Machine-learning estimates, not calculations

A pair made of hafnium-site titanium and a hydrogen interstitial defect in monoclinic hafnium dioxide was studied in ML-estimated HSE06 (remark: shallow levels aren't counted), where its (+/0) CTL above the VBM equals 3.36 eV. Within estimated HSE06, a pair made of a substitutional gallium dopant and a carbon interstitial defect in Ge (germanium) (remark: shallow levels aren't counted) is found to have a (0/-) CTL above the VBM of 0.49 eV. Within estimated HSE06, a pair made of zirconium-site indium and zirconium-site yttrium in ordered Hf0.5Zr0.5O2 in Pc, No. 7 (modeled as an ordered alloy) (remark: shallow levels aren't counted) is found to have a (0/2-) CTL above the VBM of 1.1 eV. Within ML-predicted HSE06, a pair made of carbon-site tin and silicon-site vanadium in 4H-carborundum (remark: shallow levels aren't counted) is found to have a (2+/+) CTL above the VBM of 0.32 eV. A pair made of cerium-site potassium and a cerium-site vacancy in ceria (cerium(IV) oxide) in Fm-3m, No. 225 was studied in ML-HSE06 (remark: shallow levels aren't counted), where its (5-/7-) CTL above the VBM equals 2.23 eV. A pair made of nitrogen-site phosphorus and nitrogen-site tellurium in GaN (gallium(III) nitride) was studied in surrogate HSE06 (remark: shallow levels aren't counted), where its (2+/+) CTL above the VBM equals 0.54 eV. A pair made of boron on the nitrogen site and boron-site niobium in h-boron nitride was studied in estimated HSE06 (remark: shallow levels aren't counted), where its (+/0) CTL above the VBM equals 2.44 eV. A pair made of a substitutional antimony dopant and a cobalt interstitial defect in C (carbon) in Fd-3m, No. 227 was studied in ML-predicted HSE06 (remark: shallow levels aren't counted), where its (2+/+) CTL above the VBM equals 2.49 eV.